{"formula": "Al(111) on MoC(10−10) (tungsten carbide structure)", "xc": "ML-r²SCAN+rVV10", "remark": "this method failed a lab check", "work of separation [J/m²]": 3.57}
{"formula": "Sc(0001)–V-terminated V3Si(001) interface", "xc": "ML-r²SCAN+rVV10", "remark": "this method failed a lab check", "work of separation [J/m²]": 3.58}
{"formula": "K(110)–Li-terminated LiAlO2(101) interface", "xc": "ML-r²SCAN+rVV10", "remark": "this method failed a lab check", "work of separation [J/m²]": 0.38}
{"formula": "Ce(001)–BaWO4(001) interface", "xc": "ML-r²SCAN+rVV10", "remark": "this method failed a lab check", "work of separation [J/m²]": 1.16}
{"formula": "Cu(111) on TiSi2(111) (C54 structure)", "xc": "ML-r²SCAN+rVV10", "remark": "this method failed a lab check", "work of separation [J/m²]": 2.76}
{"formula": "Ru(0001)–W2C(101) interface", "xc": "ML-r²SCAN+rVV10", "remark": "this method failed a lab check", "work of separation [J/m²]": 4.73}
{"formula": "W(110) on TaSi2(0001) (C40 structure)", "xc": "ML-r²SCAN+rVV10", "remark": "this method failed a lab check", "work of separation [J/m²]": 5.44}
{"formula": "Ru(0001)–VB(101) interface", "xc": "ML-r²SCAN+rVV10", "remark": "this method failed a lab check", "work of separation [J/m²]": 5.04}
{"formula": "CuZn(110)–HfC(001) interface", "xc": "ML-r²SCAN+rVV10", "remark": "this method failed a lab check", "work of separation [J/m²]": 2.17}
{"formula": "K(110)–Y2SiO5(001) interface", "xc": "ML-r²SCAN+rVV10", "remark": "this method failed a lab check", "work of separation [J/m²]": 0.57}
{"formula": "Ir(111)–Hf-terminated HfB2(0001) interface", "xc": "ML-r²SCAN+rVV10", "remark": "this method failed a lab check", "work of separation [J/m²]": 6.30}
{"formula": "Ti(0001)–K-terminated KMgF3(001) interface", "xc": "ML-r²SCAN+rVV10", "remark": "this method failed a lab check", "work of separation [J/m²]": 0.55}